# Properties predicted by machine learning for possibly hypothetical materials

* LiGaO$_2$(100) covered by Ni(111): ML-r²SCAN+rVV10 (remark: this method failed a lab check) interfacial work of separation 1.98 J/m^2
* C49-type TiSi$_2$(001) covered by Sn(100): ML-r²SCAN+rVV10 (remark: this method failed a lab check) interfacial work of separation 1.51 J/m^2
* Y$_2$Si$_2$O$_7$(110) covered by Pb(001): ML-r²SCAN+rVV10 (remark: this method failed a lab check) interfacial work of separation 0.42 J/m^2
* AlF$_3$(11$\bar{2}$0) covered by La(001): ML-r²SCAN+rVV10 (remark: this method failed a lab check) interfacial work of separation 0.99 J/m^2
* LaScO$_3$(100) covered by Sb(0001): ML-r²SCAN+rVV10 (remark: this method failed a lab check) interfacial work of separation 0.40 J/m^2
* PbO(001) covered by Pb(001): ML-r²SCAN+rVV10 (remark: this method failed a lab check) interfacial work of separation 0.30 J/m^2
* Pt(111) on MoN-ended MoN(11−20) (δ-MoN structure): ML-r²SCAN+rVV10 (remark: this method failed a lab check) interfacial work of separation 3.78 J/m^2
* AlPO$_4$(10$\bar{1}$2) covered by Ca(111): ML-r²SCAN+rVV10 (remark: this method failed a lab check) interfacial work of separation 1.31 J/m^2